{"formula": "solid solution of thallium in aluminum at a temperature of 400 K", "xc": "ML-r2SCAN meta-GGA", "free energy of grain boundary segregation [eV]": -0.77}
{"formula": "CeGeOSe2", "sg": "P4/nmm", "xc": "ML-r²SCAN+rVV10", "ΔHf [eV per atom]": -1.80}
{"formula": "Al2Zn4CdAg4Ge2S13", "sg": "P4bm", "xc": "ML-r2SCAN meta-GGA", "static dielectric constant": 9.3}
{"formula": "In0.3125Ga0.6875As/Si heterostructure, coherently strained to (001)-oriented GaAs", "xc": "ML-HSE06+SOC", "remark": "this method failed a lab check", "valence band offset ΔEv (positive if lower in Si) [eV]": 0.24}